Values estimated by a neural network for possibly hypothetical materials (not calculations).

With ML-DFT (r2SCAN), we obtain for NbO4Rh (Cmc21) a shear modulus of elasticity of 67 GPa.
With ML-DFT (r2SCAN), we obtain for K17Hf18N36 (P3m1) a shear modulus of elasticity of 56 GPa.
Calculations on BiCu5F13 (P-3m1) with ML-DFT (r2SCAN) yield a shear modulus of elasticity of 23.7 GPa.
Calculations on Ag2GeS2Te (Cmc21) with ML-r2SCAN+rVV10 yield a shear modulus of elasticity of 13.2 GPa.